Learned estimates of DFT results:

| Crystal | Method | Remark | Hole barrier from the first layer into the second [eV] |
|---|---|---|---|
| CdS0.25Se0.4375Te0.3125/In0.3125Al0.6875As0.375Sb0.625 interface, pseudomorphic on GaSb(001) | ML-HSE06 + spin-orbit coupling | this method failed a lab check | -0.71 |
| Si1−xGex (x = 0.34375)/AlxGa1−xAs (x = 0.1875) interface, pseudomorphic on GaAs(001) | ML-HSE06 + spin-orbit coupling | this method failed a lab check | 0.22 |
| HgxCd1−xS (x = 0.1875)/ZnTe interface, pseudomorphic on GaSb(110) | ML-HSE06 + spin-orbit coupling | this method failed a lab check | -1.01 |
| AlxGa1−xAs (x = 0.75)/GaAs interface, pseudomorphic on InAs(001) | ML-HSE06 + spin-orbit coupling | this method failed a lab check | -0.40 |
| In0.625Al0.1875Ga0.1875As/InxAl1−xAs (x = 0.125) interface, pseudomorphic on In0.375Al0.625As(001) | ML-HSE06 + spin-orbit coupling | this method failed a lab check | 0.37 |
| Si1−xGex (x = 0.9375)/Si1−xGex (x = 0.8125) interface, pseudomorphic on Si0.75Ge0.25(001) | ML-HSE06 + spin-orbit coupling | this method failed a lab check | 0.13 |
| InxAl1−xAs (x = 0.8125)/In0.8125Al0.1875As0.125P0.875 interface, pseudomorphic on InP(001) | ML-HSE06 + spin-orbit coupling | this method failed a lab check | 0.43 |
| InP1−xSbx (x = 0.4375)/AlSb interface, pseudomorphic on GaSb(001) | ML-HSE06 + spin-orbit coupling | this method failed a lab check | 0.03 |
| InSb/Al0.8125Ga0.1875As0.5P0.5 interface, pseudomorphic on GaAs(001) | ML-HSE06 + spin-orbit coupling | this method failed a lab check | 1.99 |
| Al0.9375Ga0.0625As0.25P0.75/AlP on Al0.75Ga0.25P(110) | ML-HSE06 + spin-orbit coupling | this method failed a lab check | 0.27 |
| AlP/GaAs1−xPx (x = 0.8125) interface, pseudomorphic on GaP0.625Sb0.375(001) | ML-HSE06 + spin-orbit coupling | this method failed a lab check | -0.68 |
| Zn0.625Mg0.375S0.9375Te0.0625/GaAs1−xPx (x = 0.3125) interface, pseudomorphic on GaAs(001) | ML-HSE06 + spin-orbit coupling | this method failed a lab check | -1.26 |
| GaAs1−xSbx (x = 0.375)/ZnxCd1−xSe (x = 0.875) interface, pseudomorphic on AlSb(001) | ML-HSE06 + spin-orbit coupling | this method failed a lab check | 1.00 |
| InAs1−xPx (x = 0.9375)/In0.1875Al0.3125Ga0.5Sb interface, pseudomorphic on Al0.0625Ga0.9375Sb(110) | ML-HSE06 + spin-orbit coupling | this method failed a lab check | -0.81 |
| GaP/ZnxCd1−xSe (x = 0.875) interface, pseudomorphic on Al0.375Ga0.625P(001) | ML-HSE06 + spin-orbit coupling | this method failed a lab check | 0.17 |
| MgS1−xSex (x = 0.6875)/In0.25Al0.75As0.875P0.125 interface, pseudomorphic on InP(001) | ML-HSE06 + spin-orbit coupling | this method failed a lab check | -1.70 |
| Hg0.375Cd0.125Mg0.5Te/CdS1−xTex (x = 0.875) interface, pseudomorphic on CdTe(001) | ML-HSE06 + spin-orbit coupling | this method failed a lab check | -0.08 |
| GaAs1−xPx (x = 0.0625)/AlAs interface, pseudomorphic on GaAs(110) | ML-HSE06 + spin-orbit coupling | this method failed a lab check | 0.56 |
| GaAs1−xSbx (x = 0.5)/InxGa1−xP (x = 0.75) interface, pseudomorphic on GaAs(110) | ML-HSE06 + spin-orbit coupling | this method failed a lab check | 0.97 |
| In0.25Al0.75P/Hg0.3125Zn0.6875Se on ZnSe0.9375Te0.0625(001) | ML-HSE06 + spin-orbit coupling | this method failed a lab check | -0.21 |
| In0.4375Ga0.5625As/GaAs on InP(001) | ML-HSE06 + spin-orbit coupling | this method failed a lab check | -0.15 |
| Si1−xGex (x = 0.1875)/Si1−xGex (x = 0.4375) interface, pseudomorphic on Si(001) | ML-HSE06 + spin-orbit coupling | this method failed a lab check | -0.26 |
| InxGa1−xAs (x = 0.875)/InAs1−xPx (x = 0.9375) interface, pseudomorphic on In0.375Al0.625As(001) | ML-HSE06 + spin-orbit coupling | this method failed a lab check | 0.52 |
| In0.875Al0.125As0.8125Sb0.1875/GaSb interface, pseudomorphic on In0.375Al0.625As(001) | ML-HSE06 + spin-orbit coupling | this method failed a lab check | -0.55 |
| InxAl1−xP (x = 0.625)/AlAs1−xPx (x = 0.5) interface, pseudomorphic on InP(001) | ML-HSE06 + spin-orbit coupling | this method failed a lab check | -0.04 |
| In0.25Ga0.75As0.4375P0.5625/GaAs1−xSbx (x = 0.6875) interface, pseudomorphic on GaAs(001) | ML-HSE06 + spin-orbit coupling | this method failed a lab check | -1.07 |
| In0.0625Al0.75Ga0.1875Sb/In0.75Al0.25As0.75Sb0.25 on In0.375Ga0.625Sb(001) | ML-HSE06 + spin-orbit coupling | this method failed a lab check | 0.07 |
| AlxGa1−xP (x = 0.6875)/Zn0.3125Cd0.6875S0.9375Se0.0625 interface, pseudomorphic on GaAs0.1875P0.8125(001) | ML-HSE06 + spin-orbit coupling | this method failed a lab check | 0.50 |
| AlxGa1−xAs (x = 0.75)/Si0.8125Ge0.125Sn0.0625 interface, pseudomorphic on Si(110) | ML-HSE06 + spin-orbit coupling | this method failed a lab check | -0.34 |
| InxGa1−xAs (x = 0.3125)/GaAs interface, pseudomorphic on Al0.4375Ga0.5625As(001) | ML-HSE06 + spin-orbit coupling | this method failed a lab check | 0.13 |
| InxGa1−xP (x = 0.8125)/Al0.25Ga0.75As0.8125P0.1875 interface, pseudomorphic on In0.1875Al0.8125P(001) | ML-HSE06 + spin-orbit coupling | this method failed a lab check | -0.12 |
| GaP/Al0.5Ga0.5As0.6875Sb0.3125 interface, pseudomorphic on In0.1875Al0.8125P(110) | ML-HSE06 + spin-orbit coupling | this method failed a lab check | -0.84 |